Rough figures, taken from calculations and perturbed at random

1. monoclinic ZrO2, single Nb atom replacing Zr and one Cl atom in place of a host O atom on neighbouring sites: approximate HSE06 ε(+4/+2) above the valence band maximum 0.49 eV
2. wurtzite AlN, complex of substitutional Li on the Al sublattice and a S_N substitution: approximate HSE06 binding energy (positive if they attract) (Li_Al(0) + S_N(+1) → Li_Al–S_N(+1)) 1.81 eV
3. monoclinic HfO2 in P21/c, F on O's site next to Sr on Hf's site: approximate HSE06 binding energy (Fermi level at mid-gap) 0.84 eV
4. 4H-SiC, Mg on Si's site next to a vacancy of C: approximate HSE06 (remark: at or just beyond a band edge in HSE06) location of ε(+2/+1) above the valence band edge -0.21 eV
5. diamond cubic Si in Fd-3m, nearest-neighbor pair of a Si_i interstitial and antimony in place of one silicon atom: approximate HSE06 binding energy (attraction positive) for Sb_Si(+1) + Si_i(+2) → Sb_Si–Si_i(+3) -0.94 eV
6. α-Al2O3 in R-3c, nitrogen on the oxygen site beside a F_O substitution: approximate HSE06 0/-2 charge-state transition energy above the VBM 7.67 eV
7. BN in F-43m, C_N-Si_B complex: approximate HSE06 binding energy (Fermi level at the conduction band's bottom) 0.84 eV
8. hexagonal GaN, lithium replacing a gallium atom paired with silicon in place of one gallium atom: approximate HSE06 binding energy (positive if they attract) (between neutral defects) 2.93 eV
9. beta-Ga2O3 in C2/m, first-neighbour pair formed by Be substituting for Ga and one C atom in place of a host O atom: approximate HSE06 binding energy for all-neutral constituents 0.54 eV
10. HfZrO4, W atom at an interstitial site, q = +2, ordered ferroelectric: approximate r2SCAN migration energy (along [0 0 1]) 3 eV
11. Y2O3, interstitial Be in the +2 charge state, bixbyite: approximate HSE06 rate-limiting migration barrier (in all three dimensions) 1.85 eV
12. zinc-blende GaSb in F-43m, Zn_Ga-V_Ga pair: approximate HSE06 binding energy (attraction positive) for Zn_Ga(-1) + v_Ga(-3) → Zn_Ga–v_Ga(-4) -0.94 eV